non-crystalline Ge10Si10S80; ML-r2SCAN+D3 (remark: a learned potential made the glass); estimated band gap Eg excluding band-tail states: 2.54 eV